# A fitted model's guesses for materials that may not exist (not simulated directly)

## GaNiRuSc (F-43m)
ML-r²SCAN results
rms Fermi velocity: 4.44 ×10⁵ m/s

## calcium pyrovanadate (P-1)
ML-r²SCAN results
refractive index: 1.94

## Al3La2Cl (P-6m2)
ML-r²SCAN results
interband ε2 (1.25 eV): 23.1

## Mg2Rb3Fr3Sb3Br2Cl17 (P1)
ML-r2SCAN+rVV10 shifted to the HSE06 gap results
birefringence at 589 nm: 0.065

## Cu2Pd3GaLa2 (P3m1)
ML-r²SCAN results
hydrostatic bulk modulus: 85 GPa

## CuZn2Pd2 (P-3m1)
ML-r²SCAN results
cohesive energy with spin-orbit coupling: 3.36 eV/atom

## LaY2Sc3O9 (Pnma)
ML-r2SCAN + SOC results
valence spin splitting coefficient α: 0.0000 eV Å

## cobalt niobate (P2_12_12_1)
ML-r2SCAN+U results
hole mass (along c): 14.4 m_e

## junction between AlxGa1−xAs (x = 0.375) and Si1−xGex (x = 0.53125), pseudomorphic on Si(001)
ML-HSE06 + SOC results
predicted second layer's gap: 0.79 eV

## MoTaCa2O6 (C2/m)
ML-r2SCAN+U and HSE06 results
strongest infrared line: 526 cm-1

## Ga2SnTe (I-42d), (001) surface
ML-r2SCAN+rVV10 results
predicted gap at face: 0.34 eV

## ZnIr5Au2 (P-6m2)
ML-r²SCAN results
magnetisation: 0.026 T